Estimates for ideal, clean interfaces

ML-estimated r2SCAN+rVV10 run on In(101) on SrF₂(111) (fluorite type) (remark: this method failed a lab check: a work of adhesion's change between two substrates) finished: work of interfacial separation per unit area = 0.27 J m-2
ML-estimated r2SCAN+rVV10 run on VP(101̄0)/Rb₂HgO₂(001) junction (remark: this method failed a lab check: work of separation) finished: interface separation energy = 0.31 J m-2
ML-estimated r2SCAN+rVV10 run on Mo₅Ge₃(110)/NbRu(111) junction finished: interface separation energy = 4.21 J m-2
ML-estimated r2SCAN+rVV10 run on SrTiO₃(110)/SrIn₂O₄(001) junction finished: interface separation energy = 1.58 J m-2
ML-estimated r2SCAN+rVV10 run on Yb(100)/Sr₄As₂O(001) junction (remark: this method failed a lab check: work of separation) finished: interface separation energy = 0.74 J m-2
ML-estimated r2SCAN+rVV10 run on ThOTe(001)/SrCaGe(001) junction finished: interface separation energy = 0.64 J m-2
ML-estimated r2SCAN+rVV10 run on body-centered cubic W(110)/TlBiS₂(011̄2) junction (remark: this method failed a lab check: work of separation) finished: interface separation energy = 2.34 J m-2
ML-estimated r2SCAN+rVV10 run on V₂AlC(0001)/BaZnF₄(110) junction (remark: this method failed a lab check: work of separation) finished: interface separation energy = 1.67 J m-2
ML-estimated r2SCAN+rVV10 run on TiRu(100)/ZrCl₂(0001) junction (remark: this method failed a lab check: work of separation) finished: interface separation energy = 0.65 J m-2
ML-estimated r2SCAN+rVV10 run on YSi(010)/LaMg(110) junction finished: interface separation energy = 1.47 J m-2
ML-estimated r2SCAN+rVV10 run on ZrRh₃(100)/LiBr(110) junction (remark: this method failed a lab check: work of separation) finished: interface separation energy = 0.96 J m-2
ML-estimated r2SCAN+rVV10 run on Pnma Pd3B(001) on Pnma La2TiO5(001) (remark: this method failed a lab check: work of separation) finished: interface separation energy = 1.74 J m-2
ML-estimated r2SCAN+rVV10 run on Os(0001)/BaSnO₃(110) junction (remark: this method failed a lab check: work of separation) finished: interface separation energy = 2.12 J m-2
ML-estimated r2SCAN+rVV10 run on NbRu(101)/RbSmS₂(101̄4) junction (remark: this method failed a lab check: work of separation) finished: interface separation energy = 1.7 J m-2
ML-estimated r2SCAN+rVV10 run on Hf₅Te₄(110)/Pm(0001) junction finished: interface separation energy = 1.76 J m-2
ML-estimated r2SCAN+rVV10 run on CuPd(110) on ZrC(110) (rock salt type) (remark: this method has passed no lab check, and failed one on pairs that react) finished: work of interfacial separation per unit area = 3.93 J m-2
ML-estimated r2SCAN+rVV10 run on Cd(0001) on Ti-terminated Ti₂SC(0001) (211 MAX type) (remark: this method has passed no lab check, and failed one on pairs that react) finished: work of interfacial separation per unit area = 2.93 J m-2
ML-estimated r2SCAN+rVV10 run on ZrPtGe(100)/Pt₃Ge₂(001) junction finished: interface separation energy = 3.38 J m-2
ML-estimated r2SCAN+rVV10 run on NdZn(100)/CaMg₂As₂(0001) junction (remark: this method failed a lab check: work of separation) finished: interface separation energy = 1.44 J m-2
ML-estimated r2SCAN+rVV10 run on Ta₂C(0001)/Zr₅Al₃C(101̄0) junction finished: interface separation energy = 4.35 J m-2
ML-estimated r2SCAN+rVV10 run on Pa-3 PdAs2(110) on Pnma SrZrO3(010) (remark: this method failed a lab check: work of separation) finished: interface separation energy = 0.72 J m-2
ML-estimated r2SCAN+rVV10 run on P63/mmc Hf(0001) on I-42m Cu2CdSnS4(001) (remark: this method failed a lab check: work of separation) finished: interface separation energy = 3.09 J m-2
ML-estimated r2SCAN+rVV10 run on Ru₂Si(001)/CuBSe₂(101) junction (remark: this method failed a lab check: work of separation) finished: interface separation energy = 2.36 J m-2
ML-estimated r2SCAN+rVV10 run on Cu(111) on HfN(110) (rock salt type) (remark: this method has passed no lab check, and failed one on pairs that react) finished: work of interfacial separation per unit area = 3.13 J m-2
ML-estimated r2SCAN+rVV10 run on Fe(111)/Co₂Si(001) junction finished: interface separation energy = 4.92 J m-2
ML-estimated r2SCAN+rVV10 run on P63/mmc Cd(10-10) on Fm-3m CaF2(110) (remark: this method failed a lab check: work of separation) finished: interface separation energy = 0.4 J m-2
ML-estimated r2SCAN+rVV10 run on Pm-3n Nb3Ge(110) on Fd-3m C(100) (remark: this method failed a lab check: work of separation) finished: interface separation energy = 4.53 J m-2
ML-estimated r2SCAN+rVV10 run on Sc(0001) on KBr(110) (rock salt type) (remark: this method failed a lab check: a work of adhesion's change between two substrates) finished: work of interfacial separation per unit area = 0.64 J m-2
ML-estimated r2SCAN+rVV10 run on R-3m B13C2(0001) on Aea2 Si2CN4(100) (remark: this method failed a lab check: work of separation) finished: interface separation energy = 2.64 J m-2
ML-estimated r2SCAN+rVV10 run on Hf(0001) on SnO₂(110) (rutile type) (remark: this method failed a lab check: a work of adhesion's change between two substrates) finished: work of interfacial separation per unit area = 4.69 J m-2
ML-estimated r2SCAN+rVV10 run on BaMoO₃(100)/Fe(100) junction finished: interface separation energy = 4 J m-2
ML-estimated r2SCAN+rVV10 run on TaB(010)/Tc(101̄0) junction finished: interface separation energy = 5.61 J m-2